ML-r2SCAN+rVV10 predicts that Sn4SeO5 (C2/m) has a phonon free energy Fph(200 K) of 32 meV atom⁻¹.

ML-r²SCAN predicts that ErWO4Cl (C2/m, no. 12) has a phonon free energy Fph(200 K) of 44 meV atom⁻¹.

ML-r²SCAN gives WO(SeO4) (P-1, no. 2) a phonon free energy Fph(200 K) of 61 meV atom⁻¹.

ML-r²SCAN gives GdIn(AsO4)2 (I-4) a phonon free energy Fph(200 K) of 62 meV atom⁻¹.

ML-r2SCAN+rVV10 predicts that Ba2TmInSe5 (Cmc2_1, no. 36) has a phonon free energy Fph(200 K) of -12 meV atom⁻¹.

ML-r²SCAN predicts that Zr5Sn3Ge (P21/m) has a phonon free energy Fph(200 K) of 4 meV atom⁻¹.

ML-r²SCAN gives Yb2ZnSnF12 (P4/m, no. 83) a phonon free energy Fph(200 K) of 34 meV atom⁻¹.

ML-r2SCAN+rVV10 predicts that NH4BPO4F (Cc, no. 9) has a phonon free energy Fph(200 K) of 178 meV atom⁻¹.